Machine-learning estimates, not calculations

Calculations on tetragonal HfO2(001) deposited on CuBS2(101) with surrogate r2SCAN+rVV10 yield a work of separation of 0.8 J/m².
With surrogate r2SCAN+rVV10, we obtain for Y5Ge3(0001) deposited on NbIr(101) a work of separation of 2.8 J/m².
Calculations on rhombohedral InSe(0001) deposited on CaMg2N2(0001) with surrogate r2SCAN+rVV10 yield a work of separation of 0.41 J/m².
Calculations on ZnSe(110) deposited on ZnAl2Te4(100) with surrogate r2SCAN+rVV10 yield a work of separation of 0.18 J/m².
Calculations on β-W(100) deposited on NaCl(100) with surrogate r2SCAN+rVV10 (remark: this method failed a lab check: work of separation) yield a work of separation of 0.55 J/m².
With surrogate r2SCAN+rVV10, we obtain for PtCoO2(01-12) deposited on LaTe(100) a work of separation of 2.23 J/m².
With surrogate r2SCAN+rVV10, we obtain for SrGa4(103) deposited on InGaN2(010) [wurtzite (10-10)] (remark: this method failed a lab check: work of separation) a work of separation of 1.7 J/m².
Calculations on VN(100) deposited on V5Si3(110) with surrogate r2SCAN+rVV10 yield a work of separation of 3.07 J/m².
Calculations on Ni(100) deposited on CaGe2O5(100) with surrogate r2SCAN+rVV10 (remark: this method failed a lab check: work of separation) yield a work of separation of 1.72 J/m².
Calculations on P21/c ZrO2(110) on Fm-3m Rb2S(111) with surrogate r2SCAN+rVV10 yield a work of separation of 0.63 J/m².
With surrogate r2SCAN+rVV10, we obtain for I4/mcm CoSn2(100) on R-3 CaSnO3(01-12) (remark: this method failed a lab check: work of separation) a work of separation of 1.08 J/m².
With surrogate r2SCAN+rVV10, we obtain for Cu2GeTe3(010) deposited on Ga(111) a work of separation of 0.86 J/m².
With surrogate r2SCAN+rVV10, we obtain for Sc2Se3(001) deposited on SnSe2(0001) a work of separation of 0.31 J/m².
With surrogate r2SCAN+rVV10, we obtain for PtGe2(010) deposited on Pd4Se(110) a work of separation of 3.13 J/m².
With surrogate r2SCAN+rVV10, we obtain for Ni3C(01-12) deposited on BaAg5(0001) a work of separation of 2.59 J/m².
With surrogate r2SCAN+rVV10, we obtain for TaP(101) deposited on YPd3(100) a work of separation of 3.6 J/m².